Surrogate-model predictions

compound; functional; work of separation [J/m²]
film of Bi2O2Se(112) (I4/mmm) on AgScO2(0001) (R-3m); ML-estimated r2SCAN+rVV10; 1.55